amorphous SiO2/HfO2 with an oxide layer of 75% Mo and 25% Li by ML-r²SCAN (remark: a learned potential made the glass; this method failed a lab check; the HfO2 is largely crystalline) → V_t shift -0.57 V
amorphous SiO2/HfO2 gate stack with 75% Mo–25% Sc oxide dipole layer by ML-r²SCAN (remark: a learned potential made the glass; this method failed a lab check; the HfO2 is largely crystalline) → V_t shift -0.20 V
amorphous SiO2/HfO2 gate stack with 75% Pm–25% Ga oxide dipole layer by ML-r²SCAN (remark: a learned potential made the glass; this method failed a lab check; the HfO2 is largely crystalline) → V_t shift -0.44 V
amorphous SiO2/HfO2 with an oxide layer of 75% Cs and 25% Ga by ML-r²SCAN (remark: a learned potential made the glass; this method failed a lab check; the HfO2 is largely crystalline) → V_t shift -1.75 V
amorphous SiO2/HfO2 gate stack with 3.6×10¹⁴ cations/cm² in its PaO_x dipole layer by ML-r²SCAN (remark: a learned potential made the glass; this method failed a lab check; the HfO2 is largely crystalline) → V_t shift -0.21 V
amorphous SiO2/HfO2 with an oxide layer of 75% Sm and 25% P by ML-r²SCAN (remark: a learned potential made the glass; this method failed a lab check; the HfO2 is largely crystalline) → V_t shift -0.43 V
amorphous SiO2/HfO2 with an oxide layer of 75% C and 25% Be by ML-r²SCAN (remark: a learned potential made the glass; this method failed a lab check; the HfO2 is largely crystalline) → V_t shift -0.37 V
amorphous SiO2/HfO2 gate stack with 75% La–25% Ag oxide dipole layer by ML-r²SCAN (remark: a learned potential made the glass; this method failed a lab check; the HfO2 is largely crystalline) → V_t shift -0.82 V
amorphous SiO2/HfO2 with an oxide layer of 75% In and 25% Ti by ML-r²SCAN (remark: a learned potential made the glass; this method failed a lab check; the HfO2 is largely crystalline) → V_t shift -0.11 V
amorphous SiO2/HfO2 gate stack with 75% Ho–25% Rb oxide dipole layer by ML-r²SCAN (remark: a learned potential made the glass; this method failed a lab check; the HfO2 is largely crystalline) → V_t shift -0.76 V
amorphous SiO2/HfO2 with an oxide layer of 75% Al and 25% Sc by ML-r²SCAN (remark: a learned potential made the glass; this method failed a lab check; the HfO2 is largely crystalline) → V_t shift 0.07 V
amorphous SiO2/HfO2 gate stack with 75% La–25% Mo oxide dipole layer by ML-r²SCAN (remark: a learned potential made the glass; this method failed a lab check; the HfO2 is largely crystalline) → V_t shift -0.52 V
amorphous SiO2/HfO2 gate stack with 10.9×10¹⁴ cations/cm² in its ZrO_x dipole layer by ML-r²SCAN (remark: a learned potential made the glass; this method failed a lab check; the HfO2 is largely crystalline) → V_t shift -0.09 V
amorphous SiO2/HfO2 gate stack with 50% Li–50% Zr oxide dipole layer by ML-r²SCAN (remark: a learned potential made the glass; this method failed a lab check; the HfO2 is largely crystalline) → V_t shift -0.56 V
amorphous SiO2/HfO2 gate stack with 50% Ra–50% Ge oxide dipole layer by ML-r²SCAN (remark: a learned potential made the glass; this method failed a lab check; the HfO2 is largely crystalline) → V_t shift -0.80 V
amorphous SiO2/HfO2 gate stack with 75% Sc–25% Rb oxide dipole layer by ML-r²SCAN (remark: a learned potential made the glass; this method failed a lab check; the HfO2 is largely crystalline) → V_t shift -0.68 V
amorphous SiO2/HfO2 gate stack with 75% Mo–25% Pa oxide dipole layer by ML-r²SCAN (remark: a learned potential made the glass; this method failed a lab check; the HfO2 is largely crystalline) → V_t shift -0.26 V
amorphous SiO2/HfO2 gate stack with 75% Th–25% Ti oxide dipole layer by ML-r²SCAN (remark: a learned potential made the glass; this method failed a lab check; the HfO2 is largely crystalline) → V_t shift -0.30 V
amorphous SiO2/HfO2 gate stack with 75% Fe–25% Y oxide dipole layer by ML-r²SCAN (remark: a learned potential made the glass; this method failed a lab check; the HfO2 is largely crystalline) → V_t shift -0.25 V
amorphous SiO2/HfO2 gate stack with 50% Po–50% Y oxide dipole layer by ML-r²SCAN (remark: a learned potential made the glass; this method failed a lab check; the HfO2 is largely crystalline) → V_t shift -0.74 V
amorphous SiO2/HfO2 gate stack with 50% Ge–50% Zr oxide dipole layer by ML-r²SCAN (remark: a learned potential made the glass; this method failed a lab check; the HfO2 is largely crystalline) → V_t shift -0.08 V
amorphous SiO2/HfO2 gate stack with 75% Th–25% Sc oxide dipole layer by ML-r²SCAN (remark: a learned potential made the glass; this method failed a lab check; the HfO2 is largely crystalline) → V_t shift -0.34 V
amorphous SiO2/HfO2 interface with 3.6×10¹⁴ cations per cm² (50% Cs, 50% Sc) added as an oxide layer by ML-r²SCAN (remark: a learned potential made the glass; this method failed a lab check; the HfO2 is largely crystalline) → V_t shift -1.09 V
amorphous SiO2/HfO2 with an oxide layer of 75% Sn and 25% Nb by ML-r²SCAN (remark: a learned potential made the glass; this method failed a lab check; the HfO2 is largely crystalline) → V_t shift -0.09 V